tetragonal Nb3Mo(212) slab [No. 123] | ML-r²SCAN | WF: 3.82 eV
monoclinic Sb2Mg3Ag2(010) slab [No. 12] | ML-r²SCAN | WF: 4.15 eV
monoclinic Y4Rh2S(30-1) slab [No. 11] | ML-r2SCAN+rVV10 | WF: 3.29 eV
rhombohedral TaMo7(0001) slab [No. 166] | ML-r²SCAN | WF: 3.91 eV